Similarly, the ML-estimated band gap of TlSmTe2 is 0.87 eV. Similarly, the ML-estimated band gap of AgIn₀.₈₆Al₀.₁₄S₂ (I-42d, No. 122) is 1.72 eV. Similarly, the ML-estimated band gap of Cs₄S₉Si₃Sr is 4.06 eV. Similarly, the ML-estimated band gap of K2Zn(SnO3)2 is 3.46 eV.